# Values estimated by a neural network for real and hypothetical materials

With ML-HSE06 + SOC, we obtain for the In$_{0.4375}$Al$_{0.5625}$As$_{0.75}$Sb$_{0.25}$/Cd$_{0.5}$Mg$_{0.5}$S$_{0.5}$Se$_{0.5}$ heterojunction grown on GaP$_{0.25}$Sb$_{0.75}$(110) (remark: this method failed a lab check) a hole barrier from the first layer into the second of 1.64 eV.

With ML-HSE06 + SOC, we obtain for In0.3125Ga0.6875As0.375Sb0.625/Al0.875Ga0.125As0.1875Sb0.8125 on InP(001) (remark: this method failed a lab check) a hole barrier from the first layer into the second of 0.33 eV.

Calculations on the In$_{0.625}$Al$_{0.1875}$Ga$_{0.1875}$As/In$_{0.0625}$Al$_{0.9375}$As heterojunction grown on InP(001) with ML-HSE06 + SOC (remark: this method failed a lab check) yield a hole barrier from the first layer into the second of 0.28 eV.

With ML-HSE06 + SOC, we obtain for the In$_{0.75}$Al$_{0.1875}$Ga$_{0.0625}$As/Al$_{0.625}$Ga$_{0.375}$Sb heterojunction grown on InAs(001) (remark: this method failed a lab check) a hole barrier from the first layer into the second of -0.41 eV.